crystal; symmetry; case; theory; remark; result
ZnSrBi4Sn2; P-6m2; -; ML-r2SCAN meta-GGA; -; plasmonic quality factor −ε_1/ε_2 at 633 nm 0.10
Ti5Ru4Rh; P4/mmm; -; ML-r2SCAN meta-GGA; probably metallic, and in good metals electrons carry most of the heat; amorphous limit of the lattice thermal conductivity 1.26 W m⁻¹ K⁻¹
Ac5La6Nd4V5O35; P-1; -; ML-r2SCAN+U; -; ω_LO,max at Γ 877 cm-1
CaTa3O6; No. 148; -; ML-HSE06 hybrid DFT; -; refractive index (RI) 2.46
Mn2SeS; No. 156; point defect V_S, under the most favorable growth conditions for the defect; ML-r2SCAN with HSE06 band edges; further charges may be stable; formation energy in the 0 charge state with the Fermi level at the valence band maximum 1.95 eV
AgYSiS4; No. 74; -; ML-r2SCAN + SOC; -; r2SCAN+SOC band gap 1.28 eV
Sc3NiGa3; C2/m; -; ML-r2SCAN meta-GGA; -; average interband ε₂ between 800 and 2500 nm 36.3
Y2Ca3Rh2; C2/m; -; ML-r2SCAN meta-GGA; -; bare Drude plasma energy 2.54 eV